# A fitted model's guesses (not calculations)

crystal; theory; specific interfacial energy [J/m²]
ScGa3/CdZnTe2(001) interface; ML-r2SCAN; 0.14
Nb4N5/Ge(110) interface; ML-r2SCAN; 1.70
Gd3Si5/diamond(100) interface; ML-r2SCAN; 3.83
LaS on c-BN(110); ML-r2SCAN; 3.19
Mg2Au/CdS(0001) interface; ML-r2SCAN; -0.65
TiRu on Si(001), with segregated Sb; ML-r2SCAN; 1.03
Ti3Ga on 4H-SiC(000-1); ML-r2SCAN; 0.38
MoNi3/AlN(000-1) interface; ML-r2SCAN; 2.63